Output of a DFT surrogate for possibly hypothetical materials (not simulated directly).

BiMgSnO6 [P42nm] by ML-r2SCAN meta-GGA -> position of the lowest plasmon resonance 2.3 eV
Mg3AlNi5O11 [C2] by ML-r2SCAN+U -> maximum spin moment within an atomic sphere 1.73 μB
Ba-La-Au compound Ba5LaAu4 [P4/mmm] by ML-r2SCAN meta-GGA -> position of the lowest plasmon resonance 8.3 eV
Ti6OAs2 [P-62m] by ML-r2SCAN meta-GGA -> density of states at the Fermi level 0.71 per eV per atom
AgAuF4(112)/CuInSe2(101) heterointerface by ML-r2SCAN+rVV10 with HSE06 band edges -> CBO (film − the substrate) 0.39 eV
yttrium zinc sulfide Y2ZnS4 [Pnma], zirconium dopant on an yttrium site (ZrY) by ML-r2SCAN with HSE06 band edges (remark: further charges may be stable) -> acceptor level (0/-) below Ec 0.17 eV
copper nickel iridium carbide Cu4Ni2Ir3C6 [P3m1] by ML-r2SCAN meta-GGA -> maximum atomic magnetic moment μ_max 0.360 μB
Mg3S2Ir [P4/mmm] by ML-r2SCAN meta-GGA -> imaginary dielectric function ε2 (interband only) at 0.75 eV 1.67
titanium gallium fluoride Ti2Ga5F [Pbam] by ML-r2SCAN meta-GGA -> solar absorptance of an opaque sample 42.4 %
potassium aluminum molybdenum oxide KAl2Mo3O8 [R-3m] by ML-r2SCAN+U -> magnetization M 0.000 μB per atom
hafnium silicate [I41/amd], chlorine dopant on an oxygen site (ClO) by ML-HSE06 hybrid DFT (remark: further charges may be stable) -> acceptor level (0/-) below Ec 1.53 eV
Pt3Ge(101) on top of PbTe(110) by ML-r2SCAN+rVV10 with HSE06 band edges (remark: this method failed a lab check) -> p-type SBH 0.48 eV
Ba-Al-Zn compound BaAl5Zn2 [Immm] by ML-r2SCAN meta-GGA -> real dielectric function ε1(633 nm) -4.3
RbBe4Zr4N8F [I4/mmm] by ML-r2SCAN meta-GGA -> magnetization M 0.000 μB per atom
Pd-Pt compound Pd3Pt [P42/mnm] by ML-r2SCAN meta-GGA -> SOC-corrected formation energy -0.03 eV atom⁻¹
SrNbPd4 [F-43m] by ML-r2SCAN meta-GGA -> density of states at the Fermi energy 0.71 per eV per atom
Rb3AlZnAs7Se10 [P-1] by ML-r2SCAN meta-GGA -> elastic stiffness C12 11 GPa
Ba-Sr-Ca-Au compound BaSr2CaAu8 [Ibam] by ML-r2SCAN meta-GGA -> ε″(633 nm) 12.8
Hf-V-Pt compound Hf3VPt12 [P4/mmm] by ML-r2SCAN meta-GGA -> figure of merit ρλ along the optimal transport axis 28.7 ×10⁻¹⁶ Ω m²
Y-Co-Zn compound Y2Co2Zn15 [R-3m] by ML-r2SCAN meta-GGA -> density of states at the Fermi energy 0.330 per eV per atom
copper chromium fluoride Cu2CrF8 [I422] by ML-r2SCAN meta-GGA -> me* in the ab plane 7.4 m_0
Hf-Sn-Ga compound Hf3Sn2Ga [P4/mmm] by ML-r2SCAN meta-GGA -> V/N 20.6 Å^3/atom
AgIn5S8 [P-42m] by ML-r2SCAN meta-GGA -> absolute value of the hydrostatic piezoelectric charge coefficient 0.00 pC/N
Ni-Pd-Cu-Sn compound NiPdCuSn [I-4m2] by ML-r2SCAN meta-GGA -> imaginary dielectric function ε2 (interband only) at 0.75 eV 13.9